Rough figures, taken from calculations and perturbed at random.

For reference, the approximate r²SCAN+rVV10 with HSE06 band edges hole barrier from the lower sheet into the upper for BiTeI on HfNCl (remark: this method failed a lab check: barrier for holes) is -0.78 eV.
Within the approximate HSE06 approximation, the binding energy (positive if they attract) (F_O(+1) + Zn_Sn(-2) → F_O–Zn_Sn(-1)) for F on O's site next to Zn on Sn's site in rutile SnO2 (P42/mnm) takes the value 1.8 eV.
We consider a defect pair of interstitial O and a Hf-on-Zr substitution (O_i–Hf_Zr) in baddeleyite (zirconia), for which the approximate r2SCAN metastable transition level above valence band (0/-1) is about 1.82 eV.
Within approximate HSE06, the segregation energy (from the interior of GaAs) for Bi substituting for As at the Al0.25Ga0.75As/GaAs(001) heterointerface (1.56×10¹⁴ cm⁻²) comes to about 0.03 eV.
Our approximate r²SCAN+rVV10 with HSE06 band edges estimate of the electron barrier for hexagonal Zr5Si3(10-10) on a hexagonal WSe2(0001) substrate (remark: this method failed a lab check: a barrier's change between two metals on one substrate) is about 0.3 eV.
The value we adopt for the approximate r²SCAN (VASP, relaxed) segregation energy from the bulk of substitutional Sb on Ge site 7 (1 Ti, 2 Ge and 1 Si neighbors) in plane 2 of the amorphous Ti0.50(Si,Ge)0.50/Si0.5Ge0.5 contact (wide sample 9) is -1.20 eV.
If approximate r2SCAN is used for Sb substituting for P at the In0.5Al0.5P/In0.5Ga0.5P(001) heterointerface (1.55×10¹⁴ cm⁻²), the resulting partition energy (inside In0.5Al0.5P less inside In0.5Ga0.5P) is 0.2 eV.
For Pd diffusing interstitially in θ-alumina (q = 0), approximate r2SCAN gives the upper bound on the migration barrier (in all three dimensions) as 3.1 eV.
For N on O's site next to S on O's site in α-quartz SiO2 (P3221), we find the approximate HSE06 transition level above valence band (0/-1) to be 3.83 eV.
Entry for B for Si in the film (site 1, with 3 Hf and 3 Si as neighbours) at a contact of amorphous Hf0.50Si0.50 on Si, sample 4: approximate HSE06 + SOC segregation energy from the bulk = -0.63 eV.
Turning to Ca on La's site next to Sr on La's site in rhombohedral LaAlO3 (R-3c), the approximate HSE06 transition level above valence band (0/-1) amounts to about 0.25 eV.
Going by approximate r2SCAN, the lowest energy found relative to the nearest pair (charge 0, 3.61 Å apart) for a defect pair of a C monovacancy and a Ge-on-Si substitution (V_C–Ge_Si) in 4H-silicon carbide should be 0.45 eV.
The metastable transition level above valence band (-2/-3) that approximate HSE06 assigns to a defect pair of a Ta-on-Hf substitution and a C-on-O substitution (Ta_Hf–C_O) in polar orthorhombic hafnium oxide (Pca2_1, orthorhombic) is 5.4 eV.
Approximate r²SCAN+rVV10 with HSE06 band edges electron barrier from the lower sheet into the upper for a MoSTe/MoSSe heterobilayer: about 0.28 eV.
The value we adopt for the approximate r²SCAN+rVV10 with HSE06 band edges valence offset (film less substrate) of the orthorhombic InOF(011)/cubic CdTe(110) heterointerface is about -2.18 eV.
System: a defect pair of a Li interstitial defect and a substitutional Ga impurity (Li_i–Ga_Si) in silicon; functional: approximate HSE06; binding energy (positive if they attract) (between neutral defects): 1.83 eV.
In the case of a defect pair of interstitial O and a F-on-O substitution (O_i–F_O) in monoclinic ordered Hf0.5Zr0.5O2 (Pc, monoclinic, ordered alloy phase) (remark: the host may rearrange around F_O–O_i(0)), the binding energy (positive if they attract) (between neutral defects) from approximate HSE06 is about 2.9 eV.
